| crystal | symmetry | method | shear modulus [GPa] |
|---|---|---|---|
| MnGa2Se2O2 | #5 | ML-r2SCAN | 26.7 |